HfCu3Si2 (space group C2/m) / ML-r2SCAN meta-GGA / reflectance (633 nm): 50 %
Na$_2$Li$_2$B$_2$Se$_5$ (space group Cmcm), (110) surface, from the bulk band edges / ML-HSE06 hybrid DFT / electron affinity: 2.3 eV